Neural-network predictions for materials that may not exist (not first-principles results).

We ran ML-r2SCAN with HSE06 band edges on a N-on-O substitution in ScBi2O4Br in P63/mmc (remark: further charges may be stable) and found that its transition level below conduction band (0/-1) is 1.79 eV.